Predictions of a model fitted to DFT for materials that may not exist

Ca4Pd2Mg (space group R-3m) by ML-r²SCAN => 650 nm reflectance 72.0 %
tetragonal NbRu2Pt (space group P4/mmm) by ML-r2SCAN+rVV10 => crystal density 13.9 g/cc